Predictions of a model fitted to DFT for possibly hypothetical materials (not simulated directly):

| Formula | Space group | Functional | Electron effective mass [m0] |
|---|---|---|---|
| Ag3W(OH)6Cl2 | Imm2 | ML-r2SCAN+rVV10 | 1.2 |
| LaH3 | P-3c1 | ML-r2SCAN | 0.6 |
| La2Nd4Se2O7 | P-1 | ML-r2SCAN | 1.0 |
| SnGe7W12O52 | P6_3/m | ML-r2SCAN | 4 |
| P14H18PdAuS2N2 | P-1 | ML-r2SCAN+rVV10 | 4 |
| Rb5NaO2Cl2 | Amm2 | ML-r2SCAN+rVV10 | 0.4 |
| CsSmIn2C2O9 | P-1 | ML-r2SCAN | 0.6 |
| Si16F15N | C222 | ML-r2SCAN, over all directions | 1.0 |
| Cs6Nb2Te3SO4 | Pmma | ML-r2SCAN+rVV10 | 2.0 |
| TlScP2S7 | C2 | ML-r2SCAN | 1.8 |
| Li4BeO3 | P-1 | ML-r2SCAN | 0.7 |
| CsGdBeF6 | C2 | ML-r2SCAN | 35 |
| Al2SiO5 | Pnnm | ML-r2SCAN | 0.5 |
| Mg3Ge2TeMo2O13 | R3 | ML-r2SCAN | 3 |
| Cs2NaEuF6 | Fm-3m | ML-r2SCAN+rVV10 | 30 |
| Rb3Na3PaCd3Cl17 | P1 | ML-r2SCAN+rVV10 | 48 |
| LaRhSe | F-43m | ML-r2SCAN+rVV10 | 0.20 |
| MgSeS | P1 | ML-r2SCAN+rVV10 | 0.4 |
| BeGa2SnN4 | I-42m | ML-r2SCAN+rVV10 | 0.21 |
| NaThAsO | P4/nmm | ML-r2SCAN | 0.5 |
| LiTl2RhCl6 | P-3m1 | ML-r2SCAN+rVV10 | 1.1 |
| Li3MnTl3I5Cl3 | P2_1 | ML-r2SCAN+rVV10 | 1.4 |
| cryolite-type Na3InF6 | - | ML-r2SCAN | 0.6 |
| NaBiMgF6 | P-31c | ML-r2SCAN+rVV10 | 1.3 |
| AgNi(CN)4 | Cmcm | ML-r2SCAN+rVV10 | 6 |
| Li8ZrOsPbO12 | P312 | ML-r2SCAN | 1.9 |
| RbKS3 | Cmc2_1 | ML-r2SCAN+rVV10 | 0.7 |
| CrHfTaO6 | P4_2nm | ML-r2SCAN+U | 1.5 |
| C12H8ClN3OS | P-1 | ML-r2SCAN+rVV10 | 6 |
| C12H6Br4 | C2/c | ML-r2SCAN+rVV10 | 3 |
| C5H11NO5S | P-1 | ML-r2SCAN+rVV10 | 4 |
| MnIn2GeO6 | R3 | ML-r2SCAN+U | 0.25 |